Machine-learning estimates, not calculations

The Ni interstitial in charge state +2 in 4H-SiC was studied in ML-predicted r2SCAN, where its rate-limiting migration barrier equals 2.38 eV.